# Estimates from a network trained on simulations for materials that may not exist (not simulated directly)

According to ML-r²SCAN, GeSe (space group Imma) has a colour CIELAB (L*) of 79.1. According to ML-r2SCAN+rVV10, NbNi2Cu2 (space group Cmcm) has a colour CIELAB (L*) of 81.3. At the ML-r²SCAN level, Mn₈AgGe₃Pt₄ (space group Cmm2) shows a colour CIELAB (L*) of 76.7. At the ML-r²SCAN level, Zr2Pd9Ge (space group Pmna) shows a colour CIELAB (L*) of 81.3. At the ML-r2SCAN+rVV10 level, SrAu₂Bi (space group Fm3̄m) shows a colour CIELAB (L*) of 83.2. At the ML-r²SCAN level, Pd₅Ni₂Ru (space group Pbam) shows a colour CIELAB (L*) of 87.5. At the ML-r²SCAN level, Ba2Pt3AgGa4 (space group P-4m2) shows a colour CIELAB (L*) of 82.7. According to ML-r²SCAN, Pt₂MnAg (space group P4/mmm) has a colour CIELAB (L*) of 81.3.